Surrogate-model predictions

Task: estimate the ML-predicted HSE06 result for the Ge_Zr-W_Zr pair in monoclinic ZrO2 (remark: shallow levels aren't counted).
Answer: transition level above valence band (+1/-1) 3.55 eV

Q: What does ML-estimated HSE06 give for one P atom in place of a host S atom adjacent to Sb substituting for Mo in 2H-MoS2 (P63/mmc) (remark: shallow levels aren't counted)?
A: The thermodynamic charge transition level (0/-1) from the valence band is 0.16 eV.

Q: What does ML-HSE06 give for interstitial K next to an interstitial Cl atom in rock-salt MgO (remark: shallow levels aren't counted)?
A: The thermodynamic charge transition level (+1/0) from the valence band is 3.85 eV.

Q: What does surrogate HSE06 give for a nearest-neighbor pair of a hydrogen atom at an interstitial site and a vacant oxygen site in α-quartz SiO2 (remark: shallow levels aren't counted)?
A: The (+3/+1) level measured from the valence band maximum is 1.3 eV.

Task: estimate the ML-estimated HSE06 result for the first-neighbour pair formed by one N atom in place of a host O atom and Co at an interstitial site in theta-Al2O3 (remark: shallow levels aren't counted).
Answer: thermodynamic 0/-1 level above the valence band 6.22 eV

Task: estimate the estimated HSE06 result for the 1NN complex of Sc at a site normally held by Ga with the Ga interstitial in β-Ga2O3 (remark: shallow levels aren't counted).
Answer: E(+3/+1) − E_VBM 3.64 eV

Task: estimate the ML-HSE06 result for the Hf_Ga-Ti_Ga pair in wurtzite GaN (remark: shallow levels aren't counted).
Answer: transition level above valence band (+2/+1) 2.32 eV

Q: What does estimated HSE06 give for the first-neighbour pair formed by N substituting for O and an extra N atom between lattice sites in m-HfO2 (remark: shallow levels aren't counted)?
A: The transition level above valence band (-2/-4) is 4 eV.

Task: estimate the estimated HSE06 result for Li on Ga's site next to W on Ga's site in zinc-blende GaP (remark: shallow levels aren't counted).
Answer: transition level for +1/0 relative to the VBM 0.05 eV

Q: What does estimated HSE06 give for Be on the Al site next to Ta substituting for Al in zinc-blende AlAs (remark: shallow levels aren't counted)?
A: The thermodynamic charge transition level (0/-1) from the valence band is 1.7 eV.

Q: What does surrogate HSE06 give for a complex of B on the Hf site and a Ti_Hf substitution in HfZrO4 (Pc) (an ordered alloy) (remark: shallow levels aren't counted)?
A: The transition level above valence band (+1/0) is 0.82 eV.

Q: What does ML-predicted HSE06 give for one Si atom in place of a host In atom adjacent to the Ni interstitial in bixbyite In2O3 (Ia-3) (remark: shallow levels aren't counted)?
A: The transition level above valence band (+2/+1) is 2.03 eV.

Q: What does ML-predicted HSE06 give for a Cu interstitial beside interstitial Co in silicon (remark: shallow levels aren't counted)?
A: The +1/0 thermodynamic level (from VBM) is 0.74 eV.

Task: estimate the ML-predicted HSE06 result for the Cu_Zn-Fe_i pair in wurtzite ZnO (remark: shallow levels aren't counted).
Answer: (+3/+2) level measured from the valence band maximum 0.36 eV

Task: estimate the ML-predicted HSE06 result for the In_W-Zr_W pair in 2H-WS2 (P63/mmc) (remark: shallow levels aren't counted).
Answer: transition level above valence band (-2/-3) 1.19 eV

Task: estimate the ML-estimated HSE06 result for the first-neighbour pair formed by the P_Ti substitutional defect and substitutional Re on the Ti site in tetragonal SrTiO3 (remark: shallow levels aren't counted).
Answer: +3/+2 level relative to the VBM 2.6 eV

Q: What does ML-predicted HSE06 give for a nearest-neighbor pair of a Cr_i interstitial and nitrogen in place of one carbon atom in diamond (remark: shallow levels aren't counted)?
A: The position of the +2/+1 level above the VBM is 0.72 eV.

Q: What does ML-HSE06 give for Nb at a site normally held by Al paired with C at a site normally held by N at nearest-neighbour distance in wurtzite AlN (remark: shallow levels aren't counted)?
A: The energy of the +1/0 transition above the valence band top is 3.88 eV.

Task: estimate the estimated HSE06 result for substitutional gallium on the germanium sublattice paired with an iron atom at an interstitial site in SiGe, ordered as zinc blende (the real alloy is random) (remark: shallow levels aren't counted).
Answer: energy of the +1/0 transition above the valence band top 0.06 eV

Q: What does ML-estimated HSE06 give for Mg substituting for La immediately neighbouring Ge at a site normally held by Al in rhombohedral LaAlO3 (R-3c) (remark: shallow levels aren't counted)?
A: The transition level above valence band (0/-1) is 5.08 eV.

Task: estimate the ML-estimated HSE06 result for the Zr_Zn-V_O pair in crystalline InGaZnO4, with Ga and Zn ordered in rows (remark: shallow levels aren't counted).
Answer: transition level above valence band (+4/+2) 1.98 eV

Task: estimate the surrogate HSE06 result for the 1NN complex of the Cd-on-Sn substitution with Ga occupying one Sn site in litharge-type SnO (remark: shallow levels aren't counted).
Answer: ε(+1/-1) above the valence band maximum 0.14 eV

Q: What does estimated HSE06 give for an extra Li atom between lattice sites in the first coordination shell of interstitial B in BN (F-43m) (remark: shallow levels aren't counted)?
A: The transition level above valence band (+2/0) is 3.33 eV.

Task: estimate the surrogate HSE06 result for the Te_O substitutional defect immediately neighbouring Al at a site normally held by Sc in bixbyite Sc2O3 (remark: shallow levels aren't counted).
Answer: thermodynamic charge transition level (+6/+4) from the valence band 0.01 eV